Estimates, from a fitted model

Columns: ML-estimated band gap [eV]; ML-estimated energy of formation [eV/atom]
BiHgKO3 | 2.44 -1.16
In0.89Ga0.11As | 0.49 -0.30
Sm0.5Tb0.5SbO3 | 2.99 -2.68
Mg0.99Zn0.01H2SO5 | 7.87 -1.86
Al2MgS2Se2 | 3.66 -1.37
TaAu3S4 | 1.95 -0.41
Ba2As0.69Sb1.31S5 | 1.82 -1.26
Sb0.4Bi0.6SI | 1.65 -0.38
Tm0.96Gd0.04VO4 | 3.76 -3.20
As4Na7Nb (Pmn21) | 1.32 -0.58
Ge2Nd4O7Se3 | 2.68 -2.76
Bi6NaP2Yb | 0.14 -0.33
CuPF7 | 4.41 -2.47
CuIn2O16Tm8 | 2.85 -3.36
InP4HO12 | 5.86 -2.25
Cs0.58Rb0.42SnI3 | 1.40 -1.00
HCGe3Br2IO2 (P21/c) | 2.90 -0.73
Na3As0.03Sb0.97S3 | 2.66 -1.01
Cs1.6K0.4MnO4 | 1.19 -1.76
Mo0.6Ru0.4OSe | 0.75 -1.03
Ga2SiHg0.85Cd0.15Se6 | 2.29 -0.64
Cs4Pb0.8Ba0.2I6 | 3.48 -1.51
CuBiSe0.6S0.4O | 0.90 -0.75
BCaInO4 | 4.66 -2.70